Properties predicted by machine learning for known or invented materials (not calculations):

formula  space group  system  theory  remark  energy of defect formation with the Fermi level at the gap centre [eV]
BiCuOS  P4/nmm, No. 129  vanadium atom occupying a Bi lattice site, in the growth regime where the defect forms most readily  ML-r2SCAN with HSE06 band edges  further charges may be stable  2.15
O$_3$Y$_2$  Pnma, No. 62  Tb atom occupying an Y lattice site, in the growth regime where the defect forms most readily  ML-r2SCAN with HSE06 band edges  further charges may be stable  0.40
AgCu$_3$O$_2$  R$\bar{3}$m, No. 166  Zn atom occupying a Cu lattice site, in the growth regime where the defect forms most readily  ML-r2SCAN with HSE06 band edges  further charges may be stable  1.53
Cu2GaAlTe4  I-4  O on Te's site, in the growth that favours it most  ML-r2SCAN+rVV10 with HSE06 band edges  further charges may be stable  3.06